Estimates, from a fitted model

# ML-estimated highest phonon frequency [cm⁻¹]; ML-estimated thermal conductivity [W/(m K)]; ML-estimated Young's modulus [GPa]
InAg(VS3)2, 430 1.02 60
CsLiO, 550 1.39 31
Sn3H10Br3Cl, 2000 1.18 12
SrY2ZnO5, 680 2.33 170
Na2Mn6P6Cl2O27, 1200 2.97 100
CaTa2O4, 710 7.9 240
La2MnAg3F11, 470 0.92 62
HoFe3Bi4O12 (R32), 670 1.83 110
BaCaCl4, 240 1.23 35
KS3, 500 1.51 21
Sr2ZnSO6, 1100 2.12 110
CuFe0.98Mn0.02O2, 680 6.6 130
DyH9C8, 3300 2.33 27
BiInTe3, 150 0.56 38
Er2Zr2O7, 790 1.89 230
NaBr0.1Cl0.9, 190 3.39 34
Au2C2, 1400 18.8 90
Sm1.4Pr0.6MnNiO6 (P21/c), 650 2.22 190
Hg0.33Cd0.67Se (F-43m), 190 1.40 43
Si0.15Ge0.85, 400 14.3 120
Rb4MgGeIr2F18, 670 1.16 40
NaCoAs, 290 6.8 70
K3NaTe3F16, 560 0.79 26
Cs2RbInI6, 160 0.348 13